an InTiN2(11-20) slab (space group R3m, #160) was studied in an ML model of the study of adsorption in HSE06+D4 (starting from r²SCAN's structures), where its Cl adsorption energy (HSE06+D4) equals -1.6 eV.
Within ML-r²SCAN+rVV10, amorphous Sn60Ga16Si13In11 oxide (remark: a learned potential made the glass) is found to have a dens. of 5.9 g/cm³.
Zn diffusion via vacancies in Zn2Be7S8 (space group P-4m2, #115) (ion charge: 2, path: the easiest) was studied in ML-r²SCAN+rVV10 on a learned potential's paths, where its migration barrier equals 1.0 eV.
Within an ML model of the study of a defect (r²SCAN, against HSE06's band edges), a Mg-on-Y substitution in SrY2Ta2O9 (space group Cmc21, #36) (remark: further charges may be stable) is found to have a defect formation energy at mid-gap under the most favorable growth conditions of 0.7 eV.
A neutral Li vacancy in Li3Zn2Be2Al3S10 (space group Pna21) (Li-rich) was studied in ML-r2SCAN meta-GGA, where its ΔE_f equals 4.0 eV.
Ca3LaTe4 (space group Pm-3m, #221) was studied in ML-r2SCAN meta-GGA, where its intrinsic resistivity at 300 K equals 29 μΩ·cm.
PuTlV6O16 (space group P21, #4) was studied in ML-r²SCAN+U and HSE06, where its high-frequency dielectric constant ε_∞ equals 4.2.
Within ML-r²SCAN+rVV10 with HSE06 band edges, rhombohedral PtTe(0001) on hexagonal molybdenum disulfide (0001) (remark: this method failed a lab check) is found to have an n-SBH of 0.6 eV.
R-3m RbNdO2(0001) on P42/mnm TiO2(110), fit 2 was studied in ML-r²SCAN+rVV10 (remark: this method failed a lab check), where its ideal work of separation equals 0.5 J/m2.
Y7InGa2Rh2 (space group P3m1, #156) was studied in ML-r2SCAN meta-GGA, where its formation energy equals -0.6 eV/atom.
bcc molybdenum(100) on cubic rubidium iodide (100) was studied in ML-r²SCAN+rVV10 with HSE06 band edges (remark: this method failed a lab check), where its n-SBH equals 0.7 eV.
Within ML-r²SCAN with HSE06 band edges, boron arsenide (110) covered by ruthenium diboride (remark: this method failed a lab check) is found to have an n-SBH of 1.4 eV.